Estimated by a model fitted to DFT

Task: estimate the estimated r²SCAN+rVV10 result for a CdS(101̄0) (P6₃mc)/AuBr(001) (P4₂/ncm) junction.
Answer: work of separation 0.2 J/m²